La₂₇Mg₂CoNi₇Ru₈ in #129
functional: ML-r²SCAN
atomization energy per atom: 4.60 eV per atom